Rough figures, taken from calculations and perturbed at random

[approximate HSE06] tetragonal SrTiO3 (I4/mcm), missing O atom paired with the Sr vacancy (remark: sensitive to the host's soft mode; the perfect host can distort, which the reference lacks; the host may rearrange around v_O–v_Sr(+2)): +2/0 level, VBM-referenced = 0.24 eV
[approximate HSE06] bixbyite Y2O3, substitutional N on the O sublattice next to a vacancy on the O site (remark: N_O–v_O(+6) has rearranged away from the named sites; N_O–v_O(+6) may not be converged; N_O–v_O(+5) may not be converged): transition level above valence band (+6/+5) = 0.12 eV
[approximate HSE06] monoclinic HfO2 (P21/c), 1NN complex of O at an interstitial site with W occupying one Hf site (remark: W_Hf–O_i(+2) is lower with its parts further apart): transition level above valence band (+3/+2) = 0.24 eV
[approximate HSE06] beta-Ga2O3, S-on-O substitution as a nearest neighbour of a single Fe atom replacing Ga (remark: Fe_Ga–S_O(+4) may not be converged): E(+4/+2) − E_VBM = 1.65 eV
[approximate HSE06] C (Fd-3m), single S atom replacing C in the first coordination shell of the Mg_C substitutional defect: ε(+1/0) above the valence band maximum = 0.94 eV
[approximate HSE06] silicon, Ga on Si's site next to interstitial Fe (remark: at or just beyond a band edge in HSE06): transition level for 0/-1 relative to the VBM = 1.65 eV
[approximate HSE06] 4H-SiC, As_Si-V_C pair (remark: at or just beyond a band edge in HSE06): ε(-1/-2) above the valence band maximum = 3.12 eV
[approximate HSE06] bixbyite In2O3 (Ia-3), complex of a vacancy on the In site and a V_O vacancy (remark: the host may rearrange around v_In–v_O(+3); the host may rearrange around v_In–v_O(+2)): transition level above valence band (+3/+2) = 0.04 eV